Estimates, from a fitted model

# ML-estimated Debye temperature θ_D [kelvin]; ML-estimated formation enthalpy [eV/atom]; ML-estimated modulus of compression [gigapascals]; ML-estimated highest phonon frequency [cm^-1]; ML-estimated thermal conductivity [W/(m K)]
LaRhAl4O2 424 -1.8 130 541 15
GdZrTa 206 -0.05 75 171 11
Nb0.71B2Mo0.29 828 -0.65 290 832 66
Mg2Al 400 -0.05 48 308 63
Li2Ni3B 392 -0.22 110 703 35
tetragonal Sr0.3Ca0.7SnP (P4/nmm, No. 129) 263 -0.8 47 316 13
Si3Ru7 426 -0.37 260 409 11
cubic BaPtS (P213, No. 198) 200 -1.4 77 304 1.5
Y3Cr5O12 629 -3.0 190 730 6.2
VPRu 482 -0.75 220 417 10
AgBTe2 193 0.05 55 541 2.0
TaGeRu 278 -0.46 220 290 5.0
tetragonal Na2CuI4 (I-4, No. 82) 105 -1.0 12 179 0.58
Ag2Se0.9S0.1 147 -0.12 63 244 0.25
LuMg2 268 -0.09 48 243 25
As3CrS6 239 -0.34 20 418 1.6
Er5Ge4Ir2 278 -1.0 110 233 2.1
BaAs2CrNi 271 -0.72 66 276 9
ErGa4Ru (Cmcm) 325 -0.54 110 268 18
Nd2ZrTe4PSe 224 -1.3 58 295 1.0
GdZnCu 232 -0.32 68 185 15
Tb2Ru2O7 475 -2.5 200 694 3.9
BFeNiO4 599 -1.9 170 1217 7.0
In3Zn2 182 -0.04 52 150 73